Estimates for ideal, clean interfaces

ML-estimated r2SCAN+rVV10 run on Pa-3 CuS2(110) on P63mc ZnO(11-20) (remark: this method failed a lab check: work of separation) finished: work of separation W_sep = 0.7 J/m^2
ML-estimated r2SCAN+rVV10 run on Fm-3m Li3Sb(111) on Cmce KO(111) finished: work of separation W_sep = 0.84 J/m^2
ML-estimated r2SCAN+rVV10 run on Co2FeAl(111)/AgScSe2(10-10) stack (remark: this method failed a lab check: work of separation) finished: work of separation W_sep = 2.26 J/m^2
ML-estimated r2SCAN+rVV10 run on P42/mnm TaO2(100) on P41212 TeO2(101) (remark: this method failed a lab check: work of separation) finished: work of separation W_sep = 2.01 J/m^2
ML-estimated r2SCAN+rVV10 run on Im-3m Li(110) on Fd-3m LaRh2(111) finished: work of separation W_sep = 1.75 J/m^2
ML-estimated r2SCAN+rVV10 run on Im-3m V(111) on P-3m1 La2O2Se(0001) (remark: this method failed a lab check: work of separation) finished: work of separation W_sep = 2.84 J/m^2
ML-estimated r2SCAN+rVV10 run on P63/mmc Ta2AlC(0001) on Fm-3m Pt(111) finished: work of separation W_sep = 6.36 J/m^2
ML-estimated r2SCAN+rVV10 run on NbRu(101)/Bi4Te3(10-14) stack (remark: this method failed a lab check: work of separation) finished: work of separation W_sep = 2.48 J/m^2
ML-estimated r2SCAN+rVV10 run on Ta2N(0001)/BaAl2O4(10-10) stack (remark: this method failed a lab check: work of separation) finished: work of separation W_sep = 2.54 J/m^2
ML-estimated r2SCAN+rVV10 run on BaTiSi3O9(0001)/Si(111) stack finished: work of separation W_sep = 2.51 J/m^2
ML-estimated r2SCAN+rVV10 run on P213 RhSi(100) on P-6m2 ZrTe(11-20) finished: work of separation W_sep = 1.93 J/m^2
ML-estimated r2SCAN+rVV10 run on I41/a BaMoO4(101) on I4/mmm Rb2HgO2(110) finished: work of separation W_sep = 0.66 J/m^2
ML-estimated r2SCAN+rVV10 run on Li2S(111)/MgI2(0001) stack finished: work of separation W_sep = 0.24 J/m^2
ML-estimated r2SCAN+rVV10 run on YMg(110)/NbSi2(10-10) stack finished: work of separation W_sep = 3.02 J/m^2
ML-estimated r2SCAN+rVV10 run on Pb(111)/SrF2(110) stack (remark: this method failed a lab check: a work of adhesion's change between two substrates) finished: work of separation W_sep = 0.33 J/m^2
ML-estimated r2SCAN+rVV10 run on Ni3S2(10-11)/ZrSiO4(110) stack (remark: this method failed a lab check: work of separation) finished: work of separation W_sep = 0.54 J/m^2
ML-estimated r2SCAN+rVV10 run on Ni3S2(01-12)/Cr2AlC(10-10) stack finished: work of separation W_sep = 2.46 J/m^2
ML-estimated r2SCAN+rVV10 run on C2/m Ti8Se3(001) on Pm-3m TiRe(100) finished: work of separation W_sep = 4.83 J/m^2
ML-estimated r2SCAN+rVV10 run on Ti8C5(01-12)/Ni(111) stack finished: work of separation W_sep = 3.91 J/m^2
ML-estimated r2SCAN+rVV10 run on C2/m Nb6C5(021) on P-3m1 Mg3Sb2(10-11) (remark: this method failed a lab check: work of separation) finished: work of separation W_sep = 1.81 J/m^2
ML-estimated r2SCAN+rVV10 run on TiW(100) [bcc (100)]/Ti3InN(100) stack finished: work of separation W_sep = 3.65 J/m^2
ML-estimated r2SCAN+rVV10 run on Im-3m Mo(110) on P3m1 CuScS2(11-20) (remark: this method failed a lab check: work of separation) finished: work of separation W_sep = 2.33 J/m^2
ML-estimated r2SCAN+rVV10 run on Bi2Ir2O7(100)/In(001) stack finished: work of separation W_sep = 2.04 J/m^2
ML-estimated r2SCAN+rVV10 run on Al(111)/BaPbO3(110) stack (remark: this method failed a lab check: work of separation) finished: work of separation W_sep = 3.48 J/m^2
ML-estimated r2SCAN+rVV10 run on BaSiO3(001)/Al5C3N(0001) stack finished: work of separation W_sep = 0.91 J/m^2
ML-estimated r2SCAN+rVV10 run on NiMnSb(110)/tetragonal GeO2(110) stack (remark: this method failed a lab check: work of separation) finished: work of separation W_sep = 1.19 J/m^2
ML-estimated r2SCAN+rVV10 run on Cu(100)/Cs2TeCl6(110) stack (remark: this method failed a lab check: work of separation) finished: work of separation W_sep = 0.38 J/m^2
ML-estimated r2SCAN+rVV10 run on Ta(100)/RbHoO2(10-11) stack (remark: this method failed a lab check: work of separation) finished: work of separation W_sep = 1.5 J/m^2
ML-estimated r2SCAN+rVV10 run on FePd(001)/WN(10-10) stack finished: work of separation W_sep = 3.52 J/m^2
ML-estimated r2SCAN+rVV10 run on TiSi2(001) (Cmcm)/YbIn(110) stack finished: work of separation W_sep = 1.98 J/m^2
ML-estimated r2SCAN+rVV10 run on RuSi(100)/CoF2(100) stack finished: work of separation W_sep = 0.85 J/m^2
ML-estimated r2SCAN+rVV10 run on CoPt(100)/MoC(10-11) stack finished: work of separation W_sep = 4.06 J/m^2